Machine-learning estimates, not calculations

estimated r²SCAN+rVV10 predicts that Fddd TiGe2(111) on Pnma SrCaSn(100) (remark: this method failed a lab check: work of separation) has a work of separation of 1.19 J/m².
estimated r²SCAN+rVV10 gives La (0001) [P63/mmc] with a TaIr3 (100) [Pm-3m] overlayer a work of separation of 4.15 J/m².
estimated r²SCAN+rVV10 gives Co(0001) on CoSi(001) (FeSi structure) (remark: this method has passed no lab check, and failed one on pairs that react) a work of separation of 3.99 J/m².
estimated r²SCAN+rVV10 gives Pm-3m ScAl3(110) on I4/mmm WSi2(001) a work of separation of 2.91 J/m².